Neural-network predictions for known or invented materials (not first-principles results)

SiC(110) (zinc blende type)/Ir(001) interface; ML-r²SCAN+rVV10 with HSE06 band edges; n-type barrier height 0.91 eV
zircon-type ScPO4(100)/Ti(0001) interface; ML-r²SCAN+rVV10 with HSE06 band edges; n-type barrier height 1.77 eV
orthorhombic perovskite-type CaTiO3(001)/Pd(001) interface; ML-r²SCAN+rVV10 with HSE06 band edges; n-type barrier height 0.73 eV
In2O3(110) (bixbyite type)/Cu3Au(111) interface; ML-r²SCAN+rVV10 with HSE06 band edges; n-type barrier height 0.09 eV
C(111) (diamond type)/Pt(111) interface; ML-r²SCAN+rVV10 with HSE06 band edges; n-type barrier height 3.94 eV
lithium niobate-type LiTaO3(11−20)/AgMg(110) interface; ML-r²SCAN+rVV10 with HSE06 band edges; n-type barrier height 0.80 eV
olivine-type BeAl2O4(101)/TiN(001) interface; ML-r²SCAN+rVV10 with HSE06 band edges; n-type barrier height 3.65 eV
orthorhombic perovskite-type NaTaO3(010)/La(111) interface; ML-r²SCAN+rVV10 with HSE06 band edges; n-type barrier height 0.01 eV
Rh(111) on MgCO3(10−14) (calcite structure); ML-r²SCAN+rVV10 with HSE06 band edges; n-type barrier height 3.00 eV
Al2O3(11−20) (corundum type)/Pd(111) interface; ML-r²SCAN+rVV10 with HSE06 band edges; n-type barrier height 3.81 eV
TiO2-terminated cubic perovskite-type SrTiO3(001)/CuAu(101) interface; ML-r²SCAN+rVV10 with HSE06 band edges; n-type barrier height 0.42 eV
Si3N4(10−10) (α-silicon nitride type)/Ta(110) interface; ML-r²SCAN+rVV10 with HSE06 band edges; n-type barrier height 3.43 eV
SiC(110) (zinc blende type)/Co(0001) interface; ML-r²SCAN+rVV10 with HSE06 band edges; n-type barrier height 0.56 eV
Sr-terminated orthorhombic perovskite-type SrZrO3(101)/La(111) interface; ML-r²SCAN+rVV10 with HSE06 band edges; n-type barrier height 0.75 eV
Ni(001) on KBr(110) (rock salt structure); ML-r²SCAN+rVV10 with HSE06 band edges; n-type barrier height 1.86 eV
Zr-terminated orthorhombic perovskite-type SrZrO3(010)/Zr(0001) interface; ML-r²SCAN+rVV10 with HSE06 band edges; n-type barrier height 1.03 eV
scheelite-type HfGeO4(112)/Cu(001) interface; ML-r²SCAN+rVV10 with HSE06 band edges; n-type barrier height 2.85 eV
SiC(10−10) (4H type)/TiAl(101) interface; ML-r²SCAN+rVV10 with HSE06 band edges; n-type barrier height 1.42 eV
scheelite-type PbWO4(101)/Na(110) interface; ML-r²SCAN+rVV10 with HSE06 band edges; n-type barrier height 0.70 eV
rhombohedral perovskite-type LaAlO3(10−14)/Pt(001) interface; ML-r²SCAN+rVV10 with HSE06 band edges; n-type barrier height 2.37 eV
wurtzite-type GaN(11−20)/Cu3Au(111) interface; ML-r²SCAN+rVV10 with HSE06 band edges; n-type barrier height 1.40 eV
wurtzite-type GaN(10−10)/Sc(0001) interface; ML-r²SCAN+rVV10 with HSE06 band edges; n-type barrier height 0.84 eV
Au(001) on BaO-ended BaTiO3(001) (cubic perovskite structure); ML-r²SCAN+rVV10 with HSE06 band edges; n-type barrier height 2.46 eV
bixbyite-type Y2O3(110)/NiAl(110) interface; ML-r²SCAN+rVV10 with HSE06 band edges; n-type barrier height 2.09 eV
Ga2O3(0001) (corundum type)/Sn(100) interface; ML-r²SCAN+rVV10 with HSE06 band edges; n-type barrier height 1.39 eV
Sb(0001) on Li2O(110) (antifluorite structure); ML-r²SCAN+rVV10 with HSE06 band edges; n-type barrier height 4.51 eV
K2NiF4-type Sr2TiO4(001)/CuZn(110) interface; ML-r²SCAN+rVV10 with HSE06 band edges; n-type barrier height 0.90 eV
Os(0001) on Y2O3(110) (bixbyite structure); ML-r²SCAN+rVV10 with HSE06 band edges; n-type barrier height 2.54 eV
Cr(110) on SrO(001) (rock salt structure); ML-r²SCAN+rVV10 with HSE06 band edges; n-type barrier height 1.60 eV
TiO2(101) (anatase type)/Sb(0001) interface; ML-r²SCAN+rVV10 with HSE06 band edges; n-type barrier height 0.30 eV
Cu(001) on CaTiO3(001) (orthorhombic perovskite structure); ML-r²SCAN+rVV10 with HSE06 band edges; n-type barrier height 0.22 eV
calcite-type CaCO3(10−14)/Ni(111) interface; ML-r²SCAN+rVV10 with HSE06 band edges; n-type barrier height 3.71 eV